At the ML-r²SCAN level, Ga16Pd3Sc4 (P4/mmm, no. 123) shows a phonon-limited resistivity at 300 K of 30.6 μΩ cm.
According to ML-r²SCAN, ZrGa2In (Fm-3m) has a phonon-limited resistivity at 300 K of 16.4 μΩ cm.
At the ML-GGA-PBEsol level, NiMn2As2 (P-4m2, no. 115) shows a phonon-limited resistivity at 300 K of 58 μΩ cm.
At the ML-r²SCAN level, ordered Mg0.25Zn0.75AgP (Pmma, no. 51) shows a phonon-limited resistivity at 300 K of 61 μΩ cm.
According to ML-r²SCAN, Ta2YCa7As7N11 (P2, no. 3) has a phonon-limited resistivity at 300 K of 57 μΩ cm.
According to ML-r²SCAN, Nb2Y2C3 (R-3m, no. 166) has a phonon-limited resistivity at 300 K of 41.4 μΩ cm.
At the ML-r²SCAN level, Ni2Th (P6_3/mmc, no. 194) shows a phonon-limited resistivity at 300 K of 53 μΩ cm.
According to ML-r²SCAN, CuGaZrDy2S2 (P3m1, no. 156) has a phonon-limited resistivity at 300 K of 52 μΩ cm.
At the ML-GGA-PBEsol level, PdMg (Pm-3m) shows a phonon-limited resistivity at 300 K of 4.13 μΩ cm.
At the ML-PBEsol+SOC level, AgRbCs (R3m, no. 160) shows a phonon-limited resistivity at 300 K of 33.8 μΩ cm.
At the ML-GGA-PBEsol level, InHf3Nb2 (P6_3/mmc, no. 194) shows a phonon-limited resistivity at 300 K of 66 μΩ cm.
At the ML-PBEsol+SOC level, Ga5Pd13 (P321, no. 150) shows a phonon-limited resistivity at 300 K of 37.7 μΩ cm.
At the ML-GGA-PBEsol level, Pt2Te3S (C2/m) shows a phonon-limited resistivity at 300 K of 44.2 μΩ cm.
According to ML-PBEsol+SOC, Hf2Ta3C4N (P4/mmm) has a phonon-limited resistivity at 300 K of 20.7 μΩ cm.
According to ML-GGA-PBEsol, Mn2Ce5Sb3P (P4/mmm, no. 123) has a phonon-limited resistivity at 300 K of 105 μΩ cm.
According to ML-r²SCAN, Zr2Rh (I4/mmm) has a phonon-limited resistivity at 300 K of 19.1 μΩ cm.